Machine-learning estimates, not calculations

Compound & Functional & Remark & Work of interfacial separation [J/m^2] \\
\hline
Pnnm Pd$_2$B(010)/Immm CsS(101) junction & ML-predicted r²SCAN+rVV10 & this method failed a lab check: work of separation & 0.85 \\